* orthorhombic SrSn₂Se₃ [Immm]: an ML model of an optimally tuned hybrid with spin-orbit coupling estimated band gap 0.8 eV
* BaBeUN3 [P21/c]: ML-r²SCAN electronic permittivity by r2SCAN 7.1
* amorphous Te₆₇As₂₂Si₁₁: ML-r2SCAN+D3 (remark: a learned potential made the glass) formation energy 0.1 eV/atom
* tetragonal Gd₄YN₅ [I4]: ML-r²SCAN hole mass 0.6 m_e
* Zn₂SiO₄(213̄1)/monoclinic Al₂O₃(100) interface: ML-r2SCAN+rVV10 (remark: this method failed a lab check) work of separation 1.1 J/m²
* orthorhombic AgCu₂PS₄ [Pmn2₁], neutral Vac_{S} center, S-rich limit: ML-r²SCAN defect formation energy 1.6 eV
* rhombohedral Y₁₅ScZr₁₆O₅₆ [R3̄m]: ML-r²SCAN hole mass 1.9 m_e
* triclinic CrW₅Ga₂ [P1̄]: ML-r²SCAN energy of formation 0.1 eV/atom